Machine-learning estimates, not calculations

LiAlO$_{2}$(100) (γ-LiAlO2 type) covered by Ni(001); ML-r²SCAN+rVV10 (remark: this method failed a lab check: a work of adhesion's change between two substrates); reversible work per unit area to separate the interface into two free surfaces 1 J m⁻²
tetragonal MoO$_{2}$(001)/orthorhombic ZrPtGe(100) interface; ML-r²SCAN+rVV10; work per unit area to separate the interface into two free surfaces 3.6 J m⁻²
rhombohedral NdAlO$_{3}$(0001)/grossite CaAl$_{4}$O$_{7}$(100) interface; ML-r²SCAN+rVV10; work per unit area to separate the interface into two free surfaces 2.1 J m⁻²
hexagonal Mg(0001)/cubic Ba$_{3}$SnO(110) interface; ML-r²SCAN+rVV10; work per unit area to separate the interface into two free surfaces 0.7 J m⁻²
tetragonal TaRu(111)/tetragonal WSi$_{2}$(110) interface; ML-r²SCAN+rVV10; work per unit area to separate the interface into two free surfaces 5.2 J m⁻²
Cmme Pb2OClF(010) on F-43m CdSe(110); ML-r²SCAN+rVV10; work per unit area to separate the interface into two free surfaces 0.4 J m⁻²
cubic ZrN(100)/hexagonal Mg(0001) interface; ML-r²SCAN+rVV10; work per unit area to separate the interface into two free surfaces 1.3 J m⁻²
R32 Ni3Se2(10-11) on P-421c Pd4Se(001); ML-r²SCAN+rVV10; work per unit area to separate the interface into two free surfaces 2 J m⁻²
cubic YZn(111)/orthorhombic FeAl$_{3}$Si$_{2}$(001) interface; ML-r²SCAN+rVV10; work per unit area to separate the interface into two free surfaces 3 J m⁻²
Al3Sc(111) on SrVO3(110) (cubic perovskite structure); ML-r²SCAN+rVV10 (remark: this method has passed no lab check, and failed one on pairs that react); reversible work per unit area to separate the interface into two free surfaces 1.6 J m⁻²
hexagonal La$_{10}$Si$_{8}$O$_{3}$(10$\bar{1}$0)/cubic YB$_{12}$(111) interface; ML-r²SCAN+rVV10; work per unit area to separate the interface into two free surfaces 3.1 J m⁻²
CsCl-type ErMg(111)/face-centered cubic Au(111) interface; ML-r²SCAN+rVV10; work per unit area to separate the interface into two free surfaces 3.3 J m⁻²
Pm-3m Ti3InN(111) on P-62m TaN(10-10); ML-r²SCAN+rVV10; work per unit area to separate the interface into two free surfaces 5.5 J m⁻²
Cc Cu2SiSe3(010) on Pn-3m Ag2O(110); ML-r²SCAN+rVV10; work per unit area to separate the interface into two free surfaces 0.9 J m⁻²
I-4 Ni3P(110) on Pm-3m KZnF3(100); ML-r²SCAN+rVV10 (remark: this method failed a lab check: work of separation); work per unit area to separate the interface into two free surfaces 0.8 J m⁻²
Fm-3m Ag(110) on I-4 Zr3Te(110); ML-r²SCAN+rVV10; work per unit area to separate the interface into two free surfaces 3.1 J m⁻²